formula  theory  remark  unrelaxed work of separation [J/m2]
MnSi3 on amorphous SiO2  ML-DFT (r2SCAN)  a learned potential made the glass  0.46
MoSi3–a-Al2O3 interface, interfacial oxygen 7 nm⁻²  ML-DFT (r2SCAN)  a learned potential made the glass  2.05
Zr3Mg–a-HfSiO4 interface  ML-DFT (r2SCAN)  a learned potential made the glass  1.89
crystalline Ta3Ni–a-Al2O3 interface  ML-DFT (r2SCAN)  a learned potential made the glass  3.27
Sr3Rh–a-ZrO2 interface  ML-DFT (r2SCAN)  a learned potential made the glass  2.74
CaSi3–a-ZrO2 interface  ML-DFT (r2SCAN)  a learned potential made the glass  2.07
largely disordered RuTl–a-HfO2 interface  ML-DFT (r2SCAN)  a learned potential made the glass  0.64
crystalline TiW–a-ZrO2 interface  ML-DFT (r2SCAN)  a learned potential made the glass  4.10
largely disordered Lu–a-ZrO2 interface  ML-DFT (r2SCAN)  a learned potential made the glass  5.52
Mo3Ir–a-SiO2 interface  ML-DFT (r2SCAN)  a learned potential made the glass  1.62
IrOs on amorphous HfO2  ML-DFT (r2SCAN)  a learned potential made the glass  2.15
Sr–a-HfSiO4 interface, interfacial oxygen 7 nm⁻²  ML-DFT (r2SCAN)  a learned potential made the glass  2.55
crystalline Nb3YN4–a-Al2O3 interface  ML-DFT (r2SCAN)  a learned potential made the glass  1.56
crystalline NbN–a-SiO2 interface  ML-DFT (r2SCAN)  a learned potential made the glass  1.10
crystalline RuPb–a-HfO2 interface  ML-DFT (r2SCAN)  a learned potential made the glass  0.33
Nb3Al–a-Al2O3 interface  ML-DFT (r2SCAN)  a learned potential made the glass  2.00
crystalline Cr3Nb–a-HfSiO4 interface  ML-DFT (r2SCAN)  a learned potential made the glass  2.35
Sn3Pt–a-ZrO2 interface, interfacial oxygen 4.5 nm⁻²  ML-DFT (r2SCAN)  a learned potential made the glass  2.47
Cr3Ga–a-ZrO2 interface  ML-DFT (r2SCAN)  a learned potential made the glass  1.73
crystalline WN–a-HfSiO4 interface  ML-DFT (r2SCAN)  a learned potential made the glass  1.38
largely disordered Os3Pt–a-HfO2 interface  ML-DFT (r2SCAN)  a learned potential made the glass  1.81
Ta3Ni–a-Al2O3 interface  ML-DFT (r2SCAN)  a learned potential made the glass  2.81
largely disordered Ni3Sc–a-HfO2 interface  ML-DFT (r2SCAN)  a learned potential made the glass  3.68
crystalline Ta3ZrN4–a-ZrO2 interface, interfacial oxygen 7 nm⁻²  ML-DFT (r2SCAN)  a learned potential made the glass  4.57
crystalline TaHfC2 on amorphous HfSiO4  ML-DFT (r2SCAN)  a learned potential made the glass  1.32
Ta3La on amorphous SiO2  ML-DFT (r2SCAN)  a learned potential made the glass  2.12
GaRu–a-HfO2 interface, interfacial oxygen 4.5 nm⁻²  ML-DFT (r2SCAN)  a learned potential made the glass  2.50
Zr3Al–a-Al2O3 interface, interfacial oxygen 7 nm⁻²  ML-DFT (r2SCAN)  a learned potential made the glass  2.47
Tl3Ir on amorphous ZrO2  ML-DFT (r2SCAN)  a learned potential made the glass  0.33
largely disordered PtPb–a-HfO2 interface, interfacial oxygen 4.5 nm⁻²  ML-DFT (r2SCAN)  a learned potential made the glass  2.10
AuPt–a-Al2O3 interface, interfacial oxygen 4.5 nm⁻²  ML-DFT (r2SCAN)  a learned potential made the glass  1.89
BaLa on amorphous HfO2 with 7 O/nm² between them  ML-DFT (r2SCAN)  a learned potential made the glass  3.06